Machine-learning estimates, not calculations

film of orthorhombic Pd7Se4(010) on tetragonal Ir3Si(001)
functional: ML-r2SCAN+rVV10
work of separation: 2.9 J/m²